Estimates, from a fitted model

For each compound: ML-estimated band gap [electron volts]; ML-estimated atomic volume [Å³]
CuEr5GdS9: 2.02 21.4
ZnPrLi4CsSe5: 2.69 23.6
AgGeNO: 2.45 14.27
Cd0.2Sc0.8Sb0.74Te0.26: 0.50 26.8
Ge0.4Sn0.6S: 1.32 23.0
K0.08SiNa1.92CdS4 (I-4): 3.33 23.0
GaLaOTe2: 1.15 25.5
Ba0.4Eu1.6YCu4O8: 1.50 12.50
ordered Mg0.5Hg0.5Se: 1.46 27.0
HfP2S9: 2.42 24.9
CuCr2CaF6: 3.52 13.29
VLaN2O: 1.53 12.85
AlNa6Sb3: 1.06 29.1
S0.51Se1.49Zr: 1.24 24.4
Cd0.99Ag0.01Te: 1.49 33.2
HgRb2GeSe4: 2.20 30.0
CsSbSe2O8: 4.03 17.02
CdZrNa4GeSe7: 2.05 24.8
CdCaP4O12 (P21/c): 5.98 12.73
La2In0.0264PGa0.3036S5: 2.48 23.4
Tm2O2Se0.8S0.2: 3.45 16.50
PbCsTeO3F: 3.46 21.0
Cu2ZnSn0.31Ba0.69S4: 1.86 20.7
CdH2Se2: 2.75 20.6
MgCa2O2Cl2: 6.23 16.48
ScSnSbO5: 3.27 13.30
AlY3O6 (Cmc21): 6.31 13.10
K8Ba3Be2P6: 1.46 31.3
CrPrSe3: 0.73 21.8
BaTlSe4: 1.57 30.4
PtHfBa2O6: 2.55 13.82
LiBa2InC4N8: 3.53 14.66